Calculated results with some random noise added

Calculations on the Al vacancy beside an Y atom occupying an Al site in wurtzite AlN (P63mc) with approximate HSE06 (remark: Y_Al–v_Al can rearrange into a lower defect; v_Al can rearrange into a lower defect) yield a reaction energy gain for Y_Al(0) + v_Al(-2) → Y_Al–v_Al(-2) of 0.55 eV. With approximate HSE06, we obtain for the nearest-neighbour configuration of Al occupying one Si site and Bi at a site normally held by Si in Si-I a binding energy for all-neutral constituents of 1.73 eV. Calculations on a vacancy on the O site beside Zr substituting for Hf in monoclinic HfO2 with approximate HSE06 yield a fixed-charge binding energy for Zr_Hf(0) + v_O(-1) → Zr_Hf–v_O(-1) of -0.08 eV. Calculations on substitutional F on the O site immediately neighbouring one H atom in an interstitial position in α-quartz SiO2 with approximate HSE06 yield a binding energy of the +2 complex of -0.97 eV. Calculations on the Cl_O-Sn_Ga complex in β-Ga2O3 with approximate HSE06 yield a binding energy (positive if they attract) (Fermi level at the host's own trapped hole's level) of -1.11 eV. With approximate HSE06, we obtain for the V_Al-H_i pair in theta-Al2O3 (remark: v_Al(+2) can rearrange into a lower defect; the host may rearrange around v_Al(+2)) a binding energy when E_F lies at the valence band's top of -0.21 eV. Calculations on substitutional Zr on the La site in the first coordination shell of Y at a site normally held by La in hexagonal La2O3 (P-3m1) with approximate HSE06 yield a binding energy with the Fermi level at the host's own trapped hole's level of 0.14 eV.